Estimates, from a fitted model

# ML-estimated hardness [GPa]
HfCo2Se2Te2: 3.16